Surrogate-model predictions (not first-principles results).

- CuMnSi [#129]: ML-r²SCAN, quasi-harmonic to first order α_V/3 at 300 K (r2SCAN) 15 ppm/K
- Mn2CaGeB2O8 [#1]: ML-r²SCAN, quasi-harmonic to first order α_V/3 at 300 K (r2SCAN) 8 ppm/K
- NbTiScB6 [#194]: ML-r2SCAN orientation-averaged linear expansion coefficient α(300 K) 5 ppm/K
- RbTlS2H2 [#22]: ML-r²SCAN+rVV10 orientation-averaged linear expansion coefficient α(300 K) 31 ppm/K